Surrogate-model predictions

We ran ML-estimated HSE on Fe migration by the vacancy mechanism in GaAs (space group F-43m) (zinc-blende, on Ga's site, paired with a vacancy of Ga, charge -3) and found that its migration barrier is 2.03 eV.
We ran ML-predicted r²SCAN on diffusion of Zn-site Sn via Zn vacancies in zinc blende ZnTe (charge state 0) and found that its migration barrier is 1.5 eV.
When La interstitial migration in ordered zinc blende SiGe (charge state +1) is calculated with ML-r²SCAN, the migration barrier is 1.6 eV.
We ran ML-r²SCAN on Pt interstitial migration in zinc blende InP (charge state 0) and found that its migration barrier is 0.73 eV.
When P interstitial migration in wurtzite BeO (charge state -1) is calculated with surrogate r²SCAN, the migration barrier is 1.53 eV.
When diffusion of Cd-site Cu via Cd vacancies in zinc blende CdTe (charge state -3) is calculated with estimated r²SCAN, the migration barrier is 1.28 eV.
We ran surrogate r²SCAN on Zr migration by the interstitial mechanism in WSe2 (space group P63/mmc) (bulk 2H, charge +2) and found that its migration barrier is 1.72 eV.
When Bi migration by the interstitial mechanism in InGaZnO4 (space group P2/m) (ordered crystalline, charge +3) is calculated with ML-r²SCAN, the migration barrier is 1.44 eV.
When diffusion of O-site F via O vacancies in bixbyite Sc$_{2}$O$_{3}$ (charge state +3) is calculated with ML-estimated r²SCAN, the migration barrier is 1.07 eV.
We ran estimated r²SCAN on As migration by the vacancy mechanism in Si (space group Fd-3m) (diamond-cubic, on Si's site, paired with a vacancy of Si, charge +1) and found that its migration barrier is 1.07 eV.
We ran estimated r²SCAN on C migration by the vacancy mechanism in HfSiO4 (space group I41/amd) (zircon-type, on O's site, paired with a vacancy of O, charge +2) and found that its migration barrier is 2.27 eV.
When Ru interstitial migration in corundum Al$_{2}$O$_{3}$ (charge state 0) is calculated with estimated r²SCAN, the migration barrier is 2.46 eV.
When diffusion of Ga-site Re via Ga vacancies in zinc blende GaSb (charge state -2) is calculated with ML-predicted r²SCAN, the migration barrier is 1.82 eV.
When O migration by the interstitial mechanism in GaN (space group P63mc) (wurtzite, charge -2) is calculated with estimated HSE, the migration barrier is 1.73 eV.
We ran estimated r²SCAN on diffusion of Zn-site Si via Zn vacancies in wurtzite ZnO (charge state -2) and found that its migration barrier is 1.96 eV.
When W interstitial migration in tetragonal ZrO$_{2}$ (charge state +2) is calculated with ML-r²SCAN, the migration barrier is 2.19 eV.
We ran estimated r²SCAN on P migration by the vacancy mechanism in Rh (space group Fm-3m) (fcc, on Rh's site, paired with a vacancy of Rh) and found that its migration barrier is 1.19 eV.
We ran ML-predicted r²SCAN on Au interstitial migration in 3C-SiC (charge state -1) and found that its migration barrier is 1.86 eV.
We ran ML-estimated r²SCAN on vanadium interstitial migration in polar orthorhombic HfO$_{2}$ (charge state +1) and found that its migration barrier is 2.32 eV.
We ran ML-predicted HSE on Pd interstitial migration in zinc blende ZnSe (charge state +1) and found that its migration barrier is 0.24 eV.
When diffusion of Ca-site Nb via Ca vacancies in fluorite-type CaF$_{2}$ (charge state +1) is calculated with ML-estimated HSE, the migration barrier is 2.9 eV.
When B migration by the interstitial mechanism in Cu2O (space group Pn-3m) (cuprite, charge +1) is calculated with surrogate HSE, the migration barrier is 1.03 eV.
We ran ML-r²SCAN on He interstitial migration in rock salt TiC and found that its migration barrier is 1.02 eV.
We ran estimated r²SCAN on diffusion of O-site Cl via O vacancies in rock salt MgO (charge state +1) and found that its migration barrier is 4.78 eV.